AgMg(110) deposited on KTaO3(110) (cubic perovskite type) | ML-r²SCAN+rVV10 (remark: this method failed a lab check) | ideal work of separation: 0.99 J/m2
Ce(001) deposited on SiO2(0001) (quartz structure) | ML-r²SCAN+rVV10 (remark: this method failed a lab check) | ideal work of separation: 0.31 J/m2
Zn(0001) deposited on PbWO4(001) (scheelite type) | ML-r²SCAN+rVV10 (remark: this method failed a lab check) | ideal work of separation: 0.40 J/m2
Os(0001) deposited on Co-terminated CoSi(111) (FeSi type) | ML-r²SCAN+rVV10 (remark: this method failed a lab check) | ideal work of separation: 4.23 J/m2
AgMg(110) deposited on Li2SiO3(100) (lithium metasilicate type) | ML-r²SCAN+rVV10 (remark: this method failed a lab check) | ideal work of separation: 0.47 J/m2
TiAl(101) deposited on RhSi(110) (FeSi type) | ML-r²SCAN+rVV10 (remark: this method failed a lab check) | ideal work of separation: 3.33 J/m2
Rh(001) on AlN(11−20) (wurtzite structure) | ML-r²SCAN+rVV10 (remark: this method failed a lab check) | ideal work of separation: 2.72 J/m2
Sb(0001) on TeO2(101) (paratellurite structure) | ML-r²SCAN+rVV10 (remark: this method failed a lab check) | ideal work of separation: 0.26 J/m2
Ir(001) deposited on GaN(10−10) (wurtzite type) | ML-r²SCAN+rVV10 (remark: this method failed a lab check) | ideal work of separation: 2.94 J/m2
Ce(111) deposited on CaTiO3(001) (orthorhombic perovskite type) | ML-r²SCAN+rVV10 (remark: this method failed a lab check) | ideal work of separation: 1.95 J/m2
Pb(111) deposited on CeO2(110) (fluorite type) | ML-r²SCAN+rVV10 (remark: this method failed a lab check) | ideal work of separation: 0.86 J/m2
Co(0001) on Re-ended ReB2(0001) (rhenium diboride structure) | ML-r²SCAN+rVV10 (remark: this method failed a lab check) | ideal work of separation: 5.03 J/m2